Output of a DFT surrogate for possibly hypothetical materials (not calculations).

formula & space group & functional & result \\
\hline
C$_{6}$H$_{6}$FCdNO$_{3}$ & P-1, #2 & ML-r2SCAN+rVV10 & characteristic Debye temperature Θ 294 K \\
CoNiRh4Ga2 & P4/mmm & ML-r2SCAN & worst-axis ρ$_{0λ}$ 19 ×10⁻¹⁶ Ω m² \\
Ni$_{5}$Pt$_{6}$Sn & Immm, #71 & ML-r2SCAN & ħω of the lowest plasmon 21 eV \\
NbO$_{2}$ (100) [I4$_{1}$/a] on a SiGe (110) [F-43m] substrate & - & ML-r2SCAN+rVV10 & interface dipole -1.1 eV \\
Hf3Pd12Te & P4/mmm & ML-r2SCAN & ε$_{2}$ at 5 eV excluding the intraband (Drude) term 9 \\
Ga$_{3}$HfN$_{2}$ & Cmcm, #63 & ML-r2SCAN & ε$_{2}$ at 5 eV excluding the intraband (Drude) term 9 \\
Mg10TiAlCo3P2 & P-3m1 & ML-r2SCAN & ratio of absorption cross-section to particle volume for a small sphere suspended in water at wavelengths of 700 to 1350 nm 4.4 μm²/μm³ \\
ErGaO3 & P63cm & ML-r2SCAN shifted to the HSE06 gap & η$_{max}$ of an ideal 0.5 μm thick solar cell (direct transitions only) 0 % \\
CoCuNi2SeS2 & I-42d & ML-r2SCAN & ε$_{1}$ at 633 nm -3 \\
InTa2B4 & Immm & ML-r2SCAN & elastic modulus c$_{33}$ 367 GPa \\
Cu$_{4}$(SeO$_{4}$)Te & P2$_{1}$3, #198 & ML-r2SCAN & wavenumber of the most intense infrared band 619 cm⁻¹ \\
CaPd2Si2 & I4/mmm & ML-r2SCAN & elastic modulus c$_{11}$ 177 GPa \\